Estimates, from a fitted model

For each compound: ML-estimated volume per atom [Å³]; ML-estimated bulk modulus B [GPa]; ML-estimated polycrystalline shear modulus [GPa]
Br4CuH4K2O2 19.2 16.5 7.7
Bi5C2Cs2MoO4 26 27.4 13
Zr0.28Nb0.72O2 11.8 204 80
CsH4NaO5S 13.1 21.7 10
Cl6ErRb3 34 16.5 8
AgBiBr2S (Cmcm) 27 34.6 13
S0.2Ni0.8 11.6 166 61
Cs2MoBr6 34 12.2 6.3
As3Ni4Si 13.6 147 57
I6Te4W3O20 18.9 33.2 21
Na1.81Sr1.19CdSb2 30 31.8 21
B3BrO11Pb3Zn 13.9 67 29
AlAsCu3O7 11.3 91 48
CuMoH7.4Ag0.6C2N2O4 10.0 23.9 12
LaH12Pb8C6Br9O8 (P2/c) 18.2 23.7 11
Rb3SbSe4 (Pnma) 36 14.5 5.5
RbAu2Cu3S5 21 40.3 16
Br3InV 28 20.5 10
BiCl6K3 30 15.3 7.7
EuInLa3S7 24 69 31
B2CeCo2Ir 12.0 214 110
F27IPd2Tl2Zr4 16.3 18.3 13
SrB1.8Ga0.2F8 12.4 33.6 17
F8Na3Nb 12.8 35.9 20